Learned estimates of DFT results for real and hypothetical materials.

Within ML-r2SCAN+rVV10, BaRb2PaCl8 (space group P2/m) is found to have a me* along c of 11 m₀.